Machine-learning estimates, not calculations

Hf on Ga's site next to interstitial Ga in wurtzite GaN (space group P63mc) was studied in ML-estimated hybrid DFT (HSE06) (remark: shallow levels aren't counted), where its (0/+2) charge transition level above the VBM equals 2.83 eV.